Surrogate-model predictions for real and hypothetical materials (not simulated directly).

With ML-DFT-r2SCAN, we obtain for Mo₂ZnN (P6₃/mmc) a predicted band gap Eg of 0.00 eV.
Calculations on Sr₂LaRuO₆ (R-3) with ML-DFT-r2SCAN yield a high-frequency dielectric constant ε∞ (r2SCAN) of 5.36.